Surrogate-model predictions

Q: What does estimated r2SCAN+rVV10 give for R3̄m Pt₃Te₄(0001) on P4/mmm BaNb₄O₆(001)?
A: The work of separation is 0.81 J m⁻².